All results below come from a machine-learned surrogate that estimates what the named method would give; none is a calculation or measurement. Some random noise has been added.

ML-estimated r²SCAN relaxed work of separation (impurity left on the energetically preferred surface) for a film of Rh (001) on ZrSiO4 (101) with 9.3 Cl atoms per square nanometre at the interface (remark: not checked against measurements): 0.1 J/m2.
System: Sc_i–Ag_i in tetragonal TiSrO3; functional: ML-estimated HSE06; pair binding energy (energy released on pairing) for neutral defects: -0.01 eV.
Using ML-estimated r2SCAN+rVV10, we find that the interfacial work of separation (both surfaces relaxed, impurity retained by the one that binds it more strongly) for α-cristobalite-type SiO2 (101) covered first with 9.8 O atoms per square nanometre and then with Pd (111) (remark: this method failed a lab check: a work of adhesion's change between two substrates) is 0.34 J/m2.
Applied to Mg on C's site next to P on C's site in C (Fd-3m), ML-estimated HSE06 gives the complex binding energy (neutral pair from neutral constituents, energy released on pairing) as about 5.25 eV.
For the In (101)/Mo-ended Mo2B (001) boundary decorated with N at a dose of 8.2e14 cm^-2 (remark: this method has passed no lab check, and failed one on pairs that react), ML-estimated r2SCAN+rVV10 gives the relaxed adhesion energy (work per area to split the interface, minimized over which surface keeps the impurity) as 1.55 J/m2.
The ML-estimated HSE06 functional places the pairing energy (neutral defects, energy cost of separating the pair) for a defect pair of carbon-site selenium and a chromium interstitial defect in 4H-carborundum (P63mc) at 0.49 eV.
The entry for P substituting for Si at an interface site in the ScPd3/Si (100) stack (remark: an idealized interface) records the ML-estimated r²SCAN interface segregation energy (lowest-energy interface site minus semiconductor bulk site) as -0.76 eV.
Q: What is the ML-estimated r²SCAN film-substrate work of separation (including relaxation, with the impurity remaining on the surface where it is more stable) for Mo (110) deposited over 2.2 S atoms per square nanometre on tetragonal zirconia-type ZrO2 (001) (remark: not checked against measurements)? A: about 1.1 J/m2.
The E<sub>bind</sub> (positive if bound) for neutral defects obtained with ML-estimated HSE06 for molybdenum at the yttrium position next to silicon at the yttrium position (Mo<sub>Y</sub>–Si<sub>Y</sub>) in C-type Y<sub>2</sub>O<sub>3</sub> is about -0.5 eV.
For an extra Zr atom between lattice sites trapped by a vacancy with three Ga on neighbouring lattice sites in diamond-cubic Ge (Fd-3m), ML-estimated HSE06 gives the interstitial detachment energy (cost of moving the added interstitial far from the cluster, all species neutral) as 2.5 eV.
System: the Au (111)/Ta-ended Ta2N (0001) interface after the addition of 11.4 atoms of N per square nanometre (remark: this method has passed no lab check, and failed one on pairs that react); functional: ML-estimated r2SCAN+rVV10; work of separation (relaxed separated slabs minus the joined interface, per unit area, with the impurity on its preferred side): about 0.9 J/m2.
Estimated film-substrate work of separation (including relaxation, with the impurity remaining on the surface where it is more stable) for TiAl (101) on BeAl2O4 (101) with 6.2 atoms of O per square nanometre where the two meet (remark: not checked against measurements) (ML-estimated r²SCAN): about 1.5 J/m2.
The association energy for neutral defects (positive if bound) for the (Pt_Al–Hfᵢ) defect complex in wurtzite AlN, according to ML-estimated HSE06, is 4.6 eV.
The table lists the ML-estimated r²SCAN segregation energy (dopant energy at the best interface site minus that inside the semiconductor) for interstitial O at an interface site in the CrGe/Si (111) stack (remark: an idealized interface) as -0.3 eV.
In this work, the pair binding energy (positive if bound) for neutral pair from neutral constituents for the P(Si)–Na(Ge) center in zinc-blende Si0.5Ge0.5 (#216, ordered alloy phase) at the ML-estimated HSE06 level is about 2.3 eV.
